Machine-learning estimates, not calculations

crystal & space group & system & method & result \\
\hline
wurtzite ZnO & P63mc & Ag on Zn's site next to Sr on Zn's site & surrogate HSE & binding energy (positive if they attract) (Ag_Zn(-1) + Sr_Zn(0) → Ag_Zn–Sr_Zn(-1)) 0.04 eV \\
hafnium oxide HfO$_{2}$ & Pca2$_{1}$ & Lu$_{\mathrm{Hf}}$-Lu$_{\mathrm{Hf}}$ & ML-estimated HSE & binding energy (positive if they attract) (Lu_Hf(0) + Lu_Hf(0) → Lu_Hf–Lu_Hf(0)) 0.73 eV \\
monoclinic Ga$_{2}$O$_{3}$ & - & B$_{\mathrm{Ga}}$-Li$_{\mathrm{i}}$ & ML-HSE & binding energy (positive if they attract) (between neutral defects) 0.5 eV \\
wurtzite AlN & - & Ta$_{\mathrm{Al}}$-Zn$_{\mathrm{Al}}$ & estimated HSE & binding energy (positive if they attract) (Fermi level at the valence band's top) 0.15 eV \\
ceria (CeO$_{2}$) & - & complex of silver incorporated on the cerium sublattice and hafnium incorporated on the cerium sublattice & ML-estimated HSE & binding energy (positive if they attract) (Ag_Ce(-2) + Hf_Ce(0) → Ag_Ce–Hf_Ce(-2)) 0.38 eV \\
α-SnO & P4/nmm & Zr on Sn's site next to a vacancy of Sn & estimated HSE & binding energy (positive if they attract) (Zr_Sn(0) + v_Sn(-2) + h⁺ → Zr_Sn–v_Sn(-1)) 0.27 eV \\
indium gallium zinc oxide InGaZnO$_{4}$ & P2/m & Mn$_{\mathrm{Zn}}$-Re$_{\mathrm{Zn}}$, chemically ordered alloy & ML-estimated HSE & binding energy (positive if they attract) (Mn_Zn(0) + Re_Zn(+2) → Mn_Zn–Re_Zn(+2)) 0.31 eV \\
α-Al2O3 & R-3c & Fe on Al's site next to interstitial Li & estimated HSE & binding energy (positive if they attract) (Fe_Al(-2) + Li_i(+1) → Fe_Al–Li_i(-1)) 1.64 eV \\
zinc-blende AlAs & F-43m & Ba$_{\mathrm{Al}}$-C$_{\mathrm{As}}$ & surrogate HSE & binding energy (positive if they attract) (Fermi level at the valence band's top) 0.91 eV \\
hexagonal GaN & - & Zn$_{\mathrm{Ga}}$-Cr$_{\mathrm{i}}$ & surrogate HSE & binding energy (positive if they attract) (Zn_Ga(-1) + Cr_i(+2) → Zn_Ga–Cr_i(+1)) 1.6 eV \\
sinoite (Si$_{2}$N$_{2}$O) & - & Be$_{\mathrm{Si}}$-V$_{\mathrm{N}}$ & ML-HSE & binding energy (positive if they attract) (between neutral defects) 4.92 eV \\
h-BN & - & As$_{\mathrm{B}}$-Sr$_{\mathrm{B}}$ & estimated HSE & binding energy (positive if they attract) (Fermi level at the conduction band's bottom) 0.47 eV \\